| compound | space group | theory | stiffness matrix element C66 [GPa] |
|---|---|---|---|
| MoPd4Ta2 | C2/m, No. 12 | ML-r²SCAN | 112 |
| Rb3Sb | Pmm2, No. 25 | ML-r²SCAN | 4 |
| Ac3MgO3S3 | P-1, No. 2 | ML-r²SCAN | 39 |
| CuIn2Y | Imm2, No. 44 | ML-r²SCAN | 47 |